Rough figures, taken from calculations and perturbed at random

When the Nᵢ-Nᵢ complex in 4H-SiC is calculated with approximate HSE06 hybrid DFT (remark: N_i can rearrange into a lower defect), the binding energy for neutral defects (positive if bound) is 2.36 eV. When the Mg_Al-Cl_O complex in corundum (Al₂O₃) is calculated with approximate HSE06 hybrid DFT, the binding energy for neutral defects (positive if bound) is 8 eV. When the Oᵢ-Sb_Si complex in zincblende Si₀.₅Ge₀.₅ (F4̄3m) (alloy in an ordered configuration) is calculated with approximate HSE06 hybrid DFT, the binding energy for neutral defects (positive if bound) is -0.29 eV. We ran approximate HSE06 hybrid DFT on Sc on Hf's site next to interstitial H in HfZrO4 (Pc) (an ordered alloy) and found that its charge-state transition level (0/-2) referenced to the VBM is 4.34 eV. When the N_O-Ca_Hf complex in monoclinic HfO₂ is calculated with approximate HSE06 hybrid DFT, the charge-state transition level (+1/0) referenced to the VBM is 2.53 eV. We ran approximate HSE06 hybrid DFT on the Zr_Y-Ge_Y complex in C-type Y₂O₃ and found that its charge-state transition level (-1/-2) referenced to the VBM is 4.99 eV. When the V_P-N_P complex in zincblende InP is calculated with approximate HSE06 hybrid DFT, the binding energy for (N_P–V_P)⁻¹ formed from N_P⁰ + V_P⁻¹ (positive if bound) is 0.57 eV. When the N_Ge-As_Ge complex in Ge-I is calculated with approximate HSE06 hybrid DFT, the binding energy for neutral defects (positive if bound) is 1.3 eV.